Calculated results with some random noise added

{"compound": "cubic Sc2O3", "space_group": "Ia-3", "system": "nitrogen-hydrogen pair (N(O)–H(i))", "method": "approximate HSE06", "(-2/0) defect level above the top of the valence band [eV]": 4.89}
{"compound": "β-Si3N4", "space_group": "P63/m", "system": "Ge on Si's site next to Si on N's site", "method": "approximate HSE06", "remark": "Ge_Si–Si_N can rearrange into a lower defect", "(+2/+3) defect level above the top of the valence band [eV]": 1.07}
{"compound": "ordered Hf0.5Zr0.5O2", "space_group": "Pc", "system": "lanthanum-magnesium pair (La(Zr)–Mg(Hf)), alloy with ordered site occupancy", "method": "approximate HSE06", "remark": "the host may rearrange around La_Zr–Mg_Hf(+1); the host may rearrange around La_Zr–Mg_Hf(0)", "(0/+1) defect level above the top of the valence band [eV]": 0.6}
{"compound": "h-BN", "space_group": "P63/mmc", "system": "N on B's site", "method": "approximate HSE06", "remark": "N_B(+2) may not be converged", "(+1/+2) defect level above the top of the valence band [eV]": 0.53}
{"compound": "bixbyite In2O3", "space_group": "Ia-3", "system": "Hf on In's site next to interstitial F", "method": "approximate HSE06", "remark": "Hf_In–F_i can rearrange into a lower defect", "(0/+1) defect level above the top of the valence band [eV]": 0.36}
{"compound": "wurtzite GaN", "space_group": "P63mc", "system": "P on N's site next to Sc on Ga's site", "method": "approximate HSE06", "remark": "P_N–Sc_Ga(+6) can rearrange into a lower defect; P_N–Sc_Ga(+6) may not be converged", "(+1/+6) defect level above the top of the valence band [eV]": -0.11}
{"compound": "α-Al2O3", "space_group": "R-3c", "system": "Ge on Al's site next to Mg on Al's site", "method": "approximate HSE06", "(-2/0) defect level above the top of the valence band [eV]": 6.18}
{"compound": "rutile SnO2", "system": "aluminum-vacancy pair (Al(Sn)–V(O))", "method": "approximate HSE06", "(+1/+2) defect level above the top of the valence band [eV]": 0.78}